ML estimates for known or invented materials (not first-principles results):

## LiIrFeS₄ in P2₁/c
ML-r2SCAN, quasi-harmonic to first order results
mean linear thermal expansion coefficient at 300 K from r2SCAN: 11.8 ×10⁻⁶ K⁻¹

## TaMnFeSn in F4̄3m
ML-r²SCAN results
estimated bandgap energy: 0.00 eV